# Properties predicted by machine learning for real and hypothetical materials (not simulated directly)

compound	space group	system	theory	remark	result
CoSn2 on Si(001), with segregated Au	-	-	ML-DFT (r2SCAN)	-	interface energy 0.6 J/m²
CaScHfN3	P3112, no. 151	missing scandium atom (v_Sc), growth conditions most conducive to defect formation	ML-r2SCAN with HSE06 band edges	further charges may be stable	formation energy with Fermi level in mid gap 5.5 eV
film of Fe (110) on AlN (10−10)	-	-	ML-r2SCAN+rVV10 with HSE06 band edges	-	electron barrier 2.9 eV
Ba4FePbO8	Cmmm, no. 65	(010)-oriented surface, from the bulk band edges	ML-r2SCAN+U	-	ionization potential 3.4 eV
interface of BaxPb1−xTiO3 (x = 0.5) with CaSnO3, coherently strained to (001)-oriented LaScO3	-	-	an ML model of a dielectric-dependent hybrid with spin–orbit coupling	this method failed a lab check	hole barrier from the first layer into the second 1.5 eV
BeAlSbSe	P-1	-	ML-r2SCANh	-	estimated band gap 2.0 eV
crystalline Hf3ZrN4/ZrO2 stack	-	-	ML-DFT (r2SCAN)	a learned potential made the glass	unrelaxed work of separation 2.9 J/m²
interface of In0.125Ga0.875As0.8125P0.1875 with AlAs, coherently strained to (110)-oriented In0.4375Ga0.5625As	-	-	ML-HSE06 with spin–orbit coupling	this method failed a lab check	electron barrier from the first layer into the second 0.6 eV
Si0.46875Ge0.5Sn0.03125/Si0.46875Ge0.53125 on Si0.59Ge0.41(001)	-	-	ML-HSE06 with spin–orbit coupling	this method failed a lab check	hole barrier from the first layer into the second 0.1 eV
Au3SnP7	P21/m, no. 11	bismuth replacing phosphorus (Bi_P), growth conditions most conducive to defect formation	ML-r2SCAN with HSE06 band edges	further charges may be stable	formation energy with Fermi level in mid gap 0.9 eV
Zn16Te14SeS	P21/c, no. 14	-	ML-r2SCANh	-	static permittivity 10
Sr2YCrO6	P21/c	-	ML-DFT (r2SCAN)	-	energy of formation -3.0 eV per atom
interface of In0.9375Al0.0625As0.9375Sb0.0625 with InAs1−xPx (x = 0.375), coherently strained to (001)-oriented GaSb	-	-	ML-HSE06 with spin–orbit coupling	this method failed a lab check	hole barrier from the first layer into the second 0.1 eV
DyV	Pm-3m, no. 221	(111)-oriented surface	ML-DFT (r2SCAN)	-	surface energy 1.2 J/m²
amorphous silicon aluminum titanium oxide (Si0.56Al0.28Ti0.16O1.86)	-	-	ML-DFT (r2SCAN)	a learned potential made the glass	static dielectric constant 6.0
F-43m ScPtSb(110) on P63/mmc WSe2(0001)	-	-	ML-r2SCAN+rVV10 with HSE06 band edges	-	valence offset (film less substrate) 1.2 eV